ML estimates for materials that may not exist (not calculations):

Q: What does ML-r2SCAN and HSE06 give for Ti7GeO16 in Cm?
A: The εs is 43.6.

Q: What does ML-HSE give for In3Sn3Te2S2 in P4mm?
A: The estimated electronic band gap is 0.00 eV.

Task: estimate the ML-r2SCAN with HSE06 band edges result for Mg on Ag's site in AgZnNO4 in P-4 (in the growth that favours it most) (remark: further charges may be stable).
Answer: formation energy ΔEf with the Fermi level at the center of the bandgap 1.36 eV

Q: What does ML-r²SCAN give for the (100) surface of Li5Sc2Po2AsO8 in Amm2 (from the bulk band edges)?
A: The ionisation energy is 4.27 eV.

Task: estimate the ML-HSE06+SOC result for Ge/Al0.8125Ga0.1875As0.3125P0.6875 on Si0.75Ge0.25(001) (remark: this method failed a lab check).
Answer: Ev(Ge) - Ev(Al0.8125Ga0.1875As0.3125P0.6875) 1.50 eV

Q: What does ML-r2SCAN+rVV10 give for a dilute Ca solute in Sb in R-3m?
A: The solution energy E_sol (elemental solute reference) is -1.09 eV.

Q: What does ML-r²SCAN give for Ti3Tc deposited on a-HfO2 (remark: a learned potential made the glass; this method failed a lab check)?
A: The effective gate work function φm,eff is 3.58 eV.

Task: estimate the ML-r2SCAN+rVV10 result for La2Zr2O7(110) with an YN(100) overlayer (remark: this method failed a lab check).
Answer: work of separation per unit area 1.01 J/m^2

Q: What does ML-r²SCAN give for an amorphous SiO2–HfO2 dielectric stack incorporating a layer of Mo–Al–O with cation fractions of 75% Mo and 25% Al (remark: a learned potential made the glass; this method failed a lab check; the HfO2 is largely crystalline)?
A: The change in threshold voltage is -0.076 V.

Task: estimate the ML-r²SCAN result for Y5RhIn2 in Pbam.
Answer: bulk elastic modulus 61 GPa

Q: What does ML-HSE06+SOC give for In0.8125Al0.1875As/GaAs0.9375P0.0625 on GaSb(001) (remark: this method failed a lab check)?
A: The Ev(In0.8125Al0.1875As) - Ev(GaAs0.9375P0.0625) is -0.37 eV.

Task: estimate the ML-HSE06+SOC result for the interface of AlAs0.5625P0.4375 with Zn0.8125Mg0.1875S0.4375Se0.5625 on GaAs(001) (remark: this method failed a lab check).
Answer: Ec(Zn0.8125Mg0.1875S0.4375Se0.5625) - Ec(AlAs0.5625P0.4375) 0.12 eV

Task: estimate the ML-r2SCAN+rVV10 result for the (0001) facet of W2Te3Se in P3m1.
Answer: surface energy γ 0.17 J/m^2

Q: What does ML-r2SCAN+rVV10 give for In3SnTe3Pt5Se21 in C2/m?
A: The Drude plasma energy ħΩ_p is 1.31 eV.

Task: estimate the ML-r²SCAN result for Y2CuNiRu2 in P-62m.
Answer: bulk elastic modulus 138 GPa

Task: estimate the ML-r²SCAN result for the (100) facet of Hf2Fe5GaB2 in P4/mbm.
Answer: work function 4.10 eV